Ba2Cu4BiP3 in P-4m2 by ML-r²SCAN+rVV10 => ρ·λ 20.1 ×10⁻¹⁶ Ω m²
Ca2Cu3GaIr4 in P-4m2 by ML-r2SCAN => ρ·λ 18.5 ×10⁻¹⁶ Ω m²